# Estimates from a network trained on simulations for real and hypothetical materials (not simulated directly)

With ML-DFT (r2SCAN), we obtain for a neutral O vacancy in CsK(ClO4)2 (R-3m) (O-rich) a formation energy of 1.25 eV. With ML-DFT (r2SCAN), we obtain for a neutral Fe-site vacancy in Fe3Se (#155) (Fe-rich) a formation energy of 0.39 eV. With ML-DFT (r2SCAN), we obtain for a neutral In-site vacancy in In2IrY (#63) (In-rich) a formation energy of 1.82 eV. With ML-r2SCAN+rVV10, we obtain for a neutral Sn-site vacancy in Sn7In3Ge2Sb3Te18 (#147) (Sn-rich) a formation energy of 0.66 eV. Calculations on a neutral Lu-site vacancy in Ru7Sn3NbLu14 (#123) (Lu-rich) with ML-DFT (r2SCAN) yield a formation energy of 2.00 eV. Calculations on a neutral K-site vacancy in NbKS6 (#9) (K-rich) with ML-DFT (r2SCAN) yield a formation energy of 3.74 eV. Calculations on a neutral Rh-site vacancy in Rh2IrHf6 (#63) (Rh-rich) with ML-DFT (r2SCAN) yield a formation energy of 3.03 eV. With ML-DFT (r2SCAN), we obtain for a neutral Ti vacancy in TiZn5 (I4/mcm) (Ti-rich) a formation energy of 2.11 eV. Calculations on a neutral Ca-site vacancy in TiCaGe (#129) (Ca-rich) with ML-DFT (r2SCAN) yield a formation energy of 2.31 eV. With ML-DFT (r2SCAN), we obtain for a neutral Bi-site vacancy in Pd6Bi5Ga6V5La6 (#71) (Bi-rich) a formation energy of 2.47 eV. With ML-DFT (r2SCAN), we obtain for a neutral Se-site vacancy in Pt2KSe3 (#164) (Se-rich) a formation energy of 2.67 eV. Calculations on a neutral Fe-site vacancy in Ga4NiFe4Mn (#160) (Fe-rich) with ML-DFT (r2SCAN) yield a formation energy of 0.14 eV.